Machine-learning estimates for known or invented materials (not simulated directly).

crystal  method  remark  density [g/cm^3]
amorphous Ni84Ge6Ta6N4  ML-r²SCAN  a learned potential made the glass  9.7
amorphous Ca48Ti39B9La4  ML-r²SCAN  a learned potential made the glass  2.5
a-SrO-P<sub>2</sub>O<sub>5</sub>-BaO (molar ratio 57.9:25.8:16.4)  ML-r2SCAN+rVV10  a learned potential made the glass  4.1
a-Se<sub>46</sub>Si<sub>23</sub>As<sub>16</sub>Ge<sub>15</sub>  ML-r2SCAN+rVV10  a learned potential made the glass  3.9
amorphous Si85Ba15 oxynitride with 40% N  ML-r2SCAN+rVV10  a learned potential made the glass  3.2
a-B<sub>2</sub>O<sub>3</sub>-Ta<sub>2</sub>O<sub>5</sub> (molar ratio 54:46)  ML-r2SCAN+rVV10  a learned potential made the glass  5.1
a-Cu<sub>68</sub>Te<sub>26</sub>S<sub>6</sub>  ML-r2SCAN+rVV10  a learned potential made the glass  7.1
a-SnO<sub>2</sub>-ZnO-In<sub>2</sub>O<sub>3</sub> (27.8 mol% ZnO and 11.1 mol% In<sub>2</sub>O<sub>3</sub>, balance SnO<sub>2</sub>)  ML-r2SCAN+rVV10  a learned potential made the glass  6.5
a-SiO<sub>2</sub>-Al<sub>2</sub>O<sub>3</sub>-ZrO<sub>2</sub> (molar ratio 67.1:22:11)  ML-r2SCAN+rVV10  a learned potential made the glass  2.7
amorphous Te51Sn35S14 oxide  ML-r2SCAN+rVV10  a learned potential made the glass  5.4
a-Li<sub>0.52</sub>Si<sub>0.48</sub>O<sub>0.26</sub>N<sub>0.64</sub>  ML-r2SCAN+rVV10  a learned potential made the glass  2.7
a-TiO<sub>2</sub>-SiO<sub>2</sub> (molar ratio 53:47)  ML-r2SCAN+rVV10  a learned potential made the glass  2.9
a-Ta<sub>2</sub>O<sub>5</sub>-SiO<sub>2</sub>-BaO (molar ratio 75.4:15.8:8.8)  ML-r2SCAN+rVV10  a learned potential made the glass  7.0
Fe<sub>49</sub>W<sub>26</sub>B<sub>25</sub> metallic glass  ML-r²SCAN  a learned potential made the glass  11.4
amorphous Si59Cu27La14 oxide  ML-r2SCAN+rVV10  a learned potential made the glass  3.6
a-SrO-SiO<sub>2</sub>-K<sub>2</sub>O-P<sub>2</sub>O<sub>5</sub> (molar ratio 46.3:40.7:6.8:6.2)  ML-r2SCAN+rVV10  a learned potential made the glass  3.5
a-GeO<sub>2</sub>-Sc<sub>2</sub>O<sub>3</sub> (molar ratio 73.4:26.6)  ML-r2SCAN+rVV10  a learned potential made the glass  4.2
amorphous Fe70B15Ni15  ML-r²SCAN  a learned potential made the glass  7.6
a-HfO<sub>2</sub>-ZrO<sub>2</sub>-TiO<sub>2</sub> (molar ratio 62:22:16)  ML-r2SCAN+rVV10  a learned potential made the glass  7.8
a-S<sub>63</sub>Ge<sub>23</sub>Sb<sub>11</sub>As<sub>3</sub>  ML-r2SCAN+rVV10  a learned potential made the glass  3.1
a-HfO<sub>2</sub>-B<sub>2</sub>O<sub>3</sub>-ZrO<sub>2</sub> (molar ratio 72.5:17:10.5)  ML-r2SCAN+rVV10  a learned potential made the glass  7.4
amorphous Si89Ti11 oxide  ML-r2SCAN+rVV10  a learned potential made the glass  2.3
Co<sub>61</sub>B<sub>17</sub>Zr<sub>16</sub>Sc<sub>6</sub> metallic glass  ML-r²SCAN  a learned potential made the glass  7.5
amorphous Ti77B21W2  ML-r²SCAN  a learned potential made the glass  4.8
a-Nb<sub>2</sub>O<sub>5</sub>-Al<sub>2</sub>O<sub>3</sub> (molar ratio 57:43)  ML-r2SCAN+rVV10  a learned potential made the glass  4.0
amorphous Ge22Nb10S68  ML-r2SCAN+rVV10  a learned potential made the glass  2.8
a-Al<sub>0.61</sub>Zr<sub>0.39</sub>O<sub>0.68</sub>N<sub>0.68</sub>  ML-r2SCAN+rVV10  a learned potential made the glass  4.2
a-Te<sub>49</sub>S<sub>38</sub>Al<sub>13</sub>  ML-r2SCAN+rVV10  a learned potential made the glass  4.4
a-SiO<sub>2</sub>-La<sub>2</sub>O<sub>3</sub>-CaO (molar ratio 61:13:26)  ML-r2SCAN+rVV10  a learned potential made the glass  3.7
a-Al<sub>0.67</sub>Si<sub>0.18</sub>La<sub>0.15</sub>O<sub>0.64</sub>N<sub>0.64</sub>  ML-r2SCAN+rVV10  a learned potential made the glass  3.8
a-HfO<sub>2</sub>-CaO (molar ratio 88:12)  ML-r2SCAN+rVV10  a learned potential made the glass  8.8
a-Al<sub>0.58</sub>Si<sub>0.28</sub>Hf<sub>0.14</sub>O<sub>1.04</sub>N<sub>0.45</sub>  ML-r2SCAN+rVV10  a learned potential made the glass  4.2